Surrogate-model predictions

Cu2O in Pn-3m, As on O's site next to interstitial Mn / ML-HSE06 (remark: shallow levels aren't counted) / (+1/+2) defect level above the top of the valence band 0.17 eV
HfO2 in #29, C_Hf–P_Hf pair / ML-predicted HSE06 / binding energy for neutral pair from neutral constituents (energy released on pairing) 1.41 eV
monoclinic ZrO2, Y_Zr–O_i pair / ML-HSE06 (remark: shallow levels aren't counted) / (−3/−1) defect level above the top of the valence band 2.65 eV
ordered Hf0.5Zr0.5O2 in #7, Mn_Zr–W_Hf pair, atomically ordered alloy / ML-estimated HSE06 / binding energy for Mn_Zr′′′ + W_Hf′ → (Mn_Zr–W_Hf)′′′′ (energy released on pairing) -0.07 eV
zinc-blende InP in F-43m, Hf on In's site next to Mo on In's site / surrogate HSE06 (remark: shallow levels aren't counted) / (+1/+2) defect level above the top of the valence band 0.84 eV
α-quartz GeO2 in P3121, Al on Ge's site next to Mg on Ge's site / surrogate HSE06 (remark: shallow levels aren't counted) / (−3/−2) defect level above the top of the valence band 4.3 eV
Si-I, Bi_Si–Fe_i pair / estimated HSE06 / binding energy for n-type limit, EF = Ec (energy released on pairing) 0.09 eV
rutile TiO2, Ca_Ti–Cu_Ti pair / ML-HSE06 / binding energy for Ca_Ti′′ + Cu_Ti′′ → (Ca_Ti–Cu_Ti)′′′′ (energy released on pairing) -0.07 eV
corundum (Al2O3), Re_Al–Cu_i pair / ML-estimated HSE06 / binding energy for Re_Al′′ + Cu_i′ → (Re_Al–Cu_i)′′′ (energy released on pairing) 1.25 eV
sinoite (Si2N2O), F_O–S_N pair / ML-estimated HSE06 / binding energy for p-type limit, EF = Ev (energy released on pairing) -0.48 eV
low quartz (SiO2), Va_O–Na_i pair / ML-predicted HSE06 / binding energy for p-type limit, EF = Ev (energy released on pairing) -1.63 eV
hexagonal La2O3 in #164, diffusion of the Se_O-Va_O complex, neutral / ML-HSE06 / migration barrier 3.02 eV
alpha-BeO, Li_Be–Fe_i pair / ML-predicted HSE06 / binding energy for Li_Be′ + Fe_i^× → (Li_Be–Fe_i)′ (energy released on pairing) 0.4 eV
4H-SiC, Mg_C–Si_C pair / ML-predicted HSE06 (remark: shallow levels aren't counted) / (0/+1) defect level above the top of the valence band 1.11 eV
wurtzite GaN in P63mc, vacancy of Ga next to interstitial N / estimated HSE06 / binding energy for Va_Ga′′ + N_i^× → (Va_Ga–N_i)′′ (energy released on pairing) 3.19 eV
InGaZnO4 in #10, Si_In–Va_Zn pair, atomically ordered alloy / ML-HSE06 (remark: shallow levels aren't counted) / (−1/+2) defect level above the top of the valence band 0.96 eV
wurtzite AlN, Se_N–N_i pair / estimated HSE06 / binding energy for Se_N^• + N_i′ → (Se_N–N_i)^× (energy released on pairing) 0.97 eV
C in Fd-3m, Ge on C's site next to interstitial Cl / surrogate HSE06 / binding energy for Ge_C^× + Cl_i′ → (Ge_C–Cl_i)′ (energy released on pairing) 0.51 eV
rhombohedral LaAlO3 in R-3c, Ga on La's site next to Ni on La's site / ML-predicted HSE06 (remark: shallow levels aren't counted) / (−3/−2) defect level above the top of the valence band 4.59 eV
wurtzite ZnO, Na_Zn–Na_Zn pair / surrogate HSE06 / binding energy for Na_Zn′ + Na_Zn′ + h⁺ → (Na_Zn–Na_Zn)′ (energy released on pairing) -0.07 eV
2H-WSe2, Cu_W–O_i pair / ML-HSE06 / binding energy for Cu_W′ + O_i^× → (Cu_W–O_i)′ (energy released on pairing) 0.51 eV
2H-MoS2 in #194, Cl_i–H_i pair / ML-HSE06 (remark: shallow levels aren't counted) / (0/+2) defect level above the top of the valence band 0.27 eV
cubic In2O3, Mo_In–Cu_i pair / surrogate HSE06 / binding energy for Mo_In^••• + Cu_i^•• → (Mo_In–Cu_i)^••••• (energy released on pairing) -1.93 eV
beta-Ga2O3, P_Ga–S_O pair / ML-estimated HSE06 / binding energy for neutral pair from neutral constituents (energy released on pairing) 0.33 eV
SiGe in F-43m, Mn migration by the interstitial mechanism, ordered zinc-blende, charge +2 / surrogate HSE06 / migration barrier 0.76 eV
HfSiO4 in I41/amd, F on O's site next to Se on O's site / ML-predicted HSE06 (remark: shallow levels aren't counted) / (−1/+1) defect level above the top of the valence band 5.31 eV
zinc-blende GaAs in #216, F_i–Mn_i pair / ML-HSE06 / binding energy for p-type limit, EF = Ev (energy released on pairing) 0.5 eV
zinc-blende GaP in #216, Va_Ga–Co_i pair / ML-predicted HSE06 / binding energy for p-type limit, EF = Ev (energy released on pairing) 0.87 eV
h-BN in P63/mmc, As on B's site next to S on N's site / ML-HSE06 / binding energy for As_B^× + S_N′ → (As_B–S_N)′ (energy released on pairing) 3.38 eV
rhombohedral YOF in #166, Ti hopping between interstitial positions, +3 charge state / ML-predicted r²SCAN / migration barrier 2.2 eV